Machine-learning estimates, not calculations

{"formula": "cubic NaCl(100) deposited on cubic ScPdSb(100)", "xc": "ML-estimated r2SCAN+rVV10", "ideal work of separation [J/m2]": 0.41}
{"formula": "MoB2(10−14)/NiAl(110) interface", "xc": "ML-estimated r2SCAN+rVV10", "remark": "this method has passed no lab check, and failed one on pairs that react", "ideal work of separation [J/m2]": 3.23}
{"formula": "C49 ZrSi2(021) deposited on cubic CeO2(110)", "xc": "ML-estimated r2SCAN+rVV10", "remark": "this method failed a lab check: work of separation", "ideal work of separation [J/m2]": 1.35}
{"formula": "tetragonal BPO4(100) deposited on cubic KCl(100)", "xc": "ML-estimated r2SCAN+rVV10", "ideal work of separation [J/m2]": 0.21}
{"formula": "tetragonal Pd4S(001) deposited on MoSi2-type OsAl2(001)", "xc": "ML-estimated r2SCAN+rVV10", "remark": "this method failed a lab check: work of separation", "ideal work of separation [J/m2]": 4.49}
{"formula": "polar orthorhombic hafnia-structured HfO2(100)/Ag(001) interface", "xc": "ML-estimated r2SCAN+rVV10", "remark": "this method failed a lab check: a work of adhesion's change between two substrates", "ideal work of separation [J/m2]": 0.73}
{"formula": "hexagonal Ti(0001) deposited on tetragonal TaO2(101)", "xc": "ML-estimated r2SCAN+rVV10", "ideal work of separation [J/m2]": 3.71}
{"formula": "cubic LaPb3(111) deposited on rhombohedral MgAl2Se4(0001)", "xc": "ML-estimated r2SCAN+rVV10", "remark": "this method failed a lab check: work of separation", "ideal work of separation [J/m2]": 0.35}
{"formula": "cubic Ir(111) deposited on pyrite-type PdAs2(111)", "xc": "ML-estimated r2SCAN+rVV10", "ideal work of separation [J/m2]": 3.62}
{"formula": "C2/m HgCdO2(010) on P-3m1 HfS2(0001)", "xc": "ML-estimated r2SCAN+rVV10", "ideal work of separation [J/m2]": 0.38}
{"formula": "RhSi(001)/Ir(001) interface", "xc": "ML-estimated r2SCAN+rVV10", "remark": "this method has passed no lab check, and failed one on pairs that react", "ideal work of separation [J/m2]": 4.16}
{"formula": "P42/n Nb3Si(100) on Pm-3m YAg(110)", "xc": "ML-estimated r2SCAN+rVV10", "ideal work of separation [J/m2]": 2.79}
{"formula": "orthorhombic FeAl6(100) deposited on tetragonal Sn(100)", "xc": "ML-estimated r2SCAN+rVV10", "ideal work of separation [J/m2]": 1.32}
{"formula": "MgWO4(010)/Pd(111) interface", "xc": "ML-estimated r2SCAN+rVV10", "remark": "this method failed a lab check: a work of adhesion's change between two substrates", "ideal work of separation [J/m2]": 0.89}
{"formula": "trigonal Ta2C(01-11) deposited on perovskite GdScO3(001)", "xc": "ML-estimated r2SCAN+rVV10", "remark": "this method failed a lab check: work of separation", "ideal work of separation [J/m2]": 2.22}
{"formula": "orthorhombic ZrSi(010) deposited on hexagonal SrCuAs(10-10)", "xc": "ML-estimated r2SCAN+rVV10", "remark": "this method failed a lab check: work of separation", "ideal work of separation [J/m2]": 1.35}
{"formula": "half-Heusler VFeSb(100) deposited on cubic Ba2MgWO6(100)", "xc": "ML-estimated r2SCAN+rVV10", "ideal work of separation [J/m2]": 2}
{"formula": "NiSi2(111)/CoAl(110) interface", "xc": "ML-estimated r2SCAN+rVV10", "remark": "this method has passed no lab check, and failed one on pairs that react", "ideal work of separation [J/m2]": 3.11}
{"formula": "cubic Laves phase ZrW2(110) deposited on hexagonal K3Sb(0001)", "xc": "ML-estimated r2SCAN+rVV10", "remark": "this method failed a lab check: work of separation", "ideal work of separation [J/m2]": 1.16}
{"formula": "P63/mmc Ta4AlC3(0001) on Pnnm RuAs2(001)", "xc": "ML-estimated r2SCAN+rVV10", "remark": "this method failed a lab check: work of separation", "ideal work of separation [J/m2]": 4.16}
{"formula": "TaN(10-11) (P-6m2) deposited on cubic Co2MnSi(110)", "xc": "ML-estimated r2SCAN+rVV10", "ideal work of separation [J/m2]": 4.21}
{"formula": "L12 VRh3(111) deposited on cubic ScB12(111)", "xc": "ML-estimated r2SCAN+rVV10", "ideal work of separation [J/m2]": 5.84}
{"formula": "Fm-3m Al(110) on P4/mmm SrNb4O6(001)", "xc": "ML-estimated r2SCAN+rVV10", "ideal work of separation [J/m2]": 1.52}
{"formula": "L10 NbIr(100) deposited on trirutile MgSb2O6(001)", "xc": "ML-estimated r2SCAN+rVV10", "remark": "this method failed a lab check: work of separation", "ideal work of separation [J/m2]": 4.94}
{"formula": "trigonal Ag2BaS2(10-11) deposited on orthorhombic Ag3PSe4(110)", "xc": "ML-estimated r2SCAN+rVV10", "ideal work of separation [J/m2]": 0.48}
{"formula": "tetragonal Sn(110) deposited on β-W(111)", "xc": "ML-estimated r2SCAN+rVV10", "ideal work of separation [J/m2]": 3.86}
{"formula": "face-centered cubic Ni(110) deposited on cubic FeSi(100)", "xc": "ML-estimated r2SCAN+rVV10", "remark": "this method failed a lab check: work of separation", "ideal work of separation [J/m2]": 3.93}
{"formula": "Ti5Si3(10−10)/Cd(0001) interface", "xc": "ML-estimated r2SCAN+rVV10", "remark": "this method has passed no lab check, and failed one on pairs that react", "ideal work of separation [J/m2]": 1.68}
{"formula": "fcc Pd(110) deposited on orthorhombic PdF4(110)", "xc": "ML-estimated r2SCAN+rVV10", "remark": "this method failed a lab check: work of separation", "ideal work of separation [J/m2]": 2.14}
{"formula": "anti-ThCr2Si2-type Gd2BiO2(001) deposited on L12 VIr3(100)", "xc": "ML-estimated r2SCAN+rVV10", "ideal work of separation [J/m2]": 4.11}
{"formula": "orthorhombic Rb2ZnCl4(001) deposited on orthorhombic PbO(100)", "xc": "ML-estimated r2SCAN+rVV10", "ideal work of separation [J/m2]": 0.22}
{"formula": "hexagonal BaAgSb(0001) deposited on orthorhombic RuGa2(010)", "xc": "ML-estimated r2SCAN+rVV10", "ideal work of separation [J/m2]": 1.05}